ML estimates for real and hypothetical materials (not first-principles results)

[ML-r2SCAN with HSE06's shift] amorphous Si₀.₅₇Y₀.₄₃O₀.₃₃₉N₀.₉₆₄ (remark: a learned potential made the glass; this method failed a lab check): estimated Tauc gap energy E_T = 3.92 eV
[ML-r2SCAN with HSE06's shift] amorphous Hf₀.₆₅La₀.₃₅O₁.₆₄N₀.₁₂₃ (remark: a learned potential made the glass; this method failed a lab check): estimated Tauc gap energy E_T = 4.41 eV
[ML-r2SCAN with HSE06's shift] amorphous 91.2SiO₂–3.6B₂O₃–5.2BaO (mol%) (remark: a learned potential made the glass; this method failed a lab check): estimated Tauc gap energy E_T = 7.29 eV
[ML-r2SCAN with HSE06's shift] amorphous 69.5Al₂O₃–25.4SnO₂–5.1GeO₂ (mol%) (remark: a learned potential made the glass; this method failed a lab check): estimated Tauc gap energy E_T = 4.16 eV